Estimates for ideal, clean interfaces

{"compound": "cubic LuRh2(110)/cubic CoSi(110) interface", "method": "ML-r²SCAN+rVV10", "work of separation W_sep [J/m2]": 4.15}
{"compound": "La(001)/molybdenum disilicide-structured MoSi2(001)", "method": "ML-r²SCAN+rVV10", "remark": "this method has passed no lab check, and failed one on pairs that react", "work of separation W_sep [J/m2]": 3.22}
{"compound": "orthorhombic ZrPtGe(100)/cubic SrN2O6(100) interface", "method": "ML-r²SCAN+rVV10", "remark": "this method failed a lab check: work of separation", "work of separation W_sep [J/m2]": 3.48}
{"compound": "cubic InP(100)/cubic RbF(100) interface", "method": "ML-r²SCAN+rVV10", "work of separation W_sep [J/m2]": 0.46}
{"compound": "orthorhombic Pt3Ge2(100)/fluorite-type PtIn2(111) interface", "method": "ML-r²SCAN+rVV10", "work of separation W_sep [J/m2]": 2.28}
{"compound": "orthorhombic Ru2Si(001)/tetragonal MnF2(100) interface", "method": "ML-r²SCAN+rVV10", "remark": "this method failed a lab check: work of separation", "work of separation W_sep [J/m2]": 0.84}
{"compound": "tetragonal Ta3B2(100)/hexagonal FeSn(0001) interface", "method": "ML-r²SCAN+rVV10", "work of separation W_sep [J/m2]": 4.47}
{"compound": "hexagonal Ho(0001)/hexagonal LaZn5(0001) interface", "method": "ML-r²SCAN+rVV10", "work of separation W_sep [J/m2]": 2.91}
{"compound": "cubic ZnGa2O4(111)/monoclinic BaBiO3(001) interface", "method": "ML-r²SCAN+rVV10", "work of separation W_sep [J/m2]": 2.3}
{"compound": "cubic Sc3InN(100)/hexagonal YB2(10-11) interface", "method": "ML-r²SCAN+rVV10", "work of separation W_sep [J/m2]": 2.45}
{"compound": "cubic Mg2Sn(111)/monoclinic NdSe2(10-2) interface", "method": "ML-r²SCAN+rVV10", "work of separation W_sep [J/m2]": 0.91}
{"compound": "orthorhombic YGe3(021)/hexagonal CrSb(0001) interface", "method": "ML-r²SCAN+rVV10", "work of separation W_sep [J/m2]": 1.9}
{"compound": "Cmcm NbB(001) on P-3m1 TiTe2(0001)", "method": "ML-r²SCAN+rVV10", "work of separation W_sep [J/m2]": 1.36}
{"compound": "bcc V(100)/tetragonal CdZnTe2(100) [zincblende (110)] interface", "method": "ML-r²SCAN+rVV10", "remark": "this method failed a lab check: work of separation", "work of separation W_sep [J/m2]": 1.74}
{"compound": "hexagonal LaGa2(0001)/cubic Ca(111) interface", "method": "ML-r²SCAN+rVV10", "work of separation W_sep [J/m2]": 1.91}
{"compound": "tetragonal TiGa3(101)/hexagonal MoN(11-20) interface", "method": "ML-r²SCAN+rVV10", "work of separation W_sep [J/m2]": 3.24}